Surrogate-model predictions

Calculations on Fe migration by the interstitial mechanism in HfO2 (space group Pca21) (polar orthorhombic, charge +1) with ML-estimated r²SCAN yield a migration barrier of 2.16 eV. With ML-HSE06, we obtain for Ge on Si's site next to interstitial Mn in 4H-SiC (space group P63mc) a complex binding energy for Ge_Si^0 + Mn_i^0 → (Ge_Si-Mn_i)^0 (energy cost of separating the pair) of -0.01 eV. With ML-HSE06, we obtain for the Cl-Te pair (Cl_O–Te_O) in monoclinic ZrO2 (space group P2_1/c, No. 14) (remark: shallow levels aren't counted) a transition level ε(+/0) measured from the VBM of 4.77 eV. Calculations on C on O's site next to interstitial Fe in α-Al2O3 (space group R-3c) with ML-HSE06 (remark: shallow levels aren't counted) yield a transition level ε(4+/2+) measured from the VBM of 1.92 eV.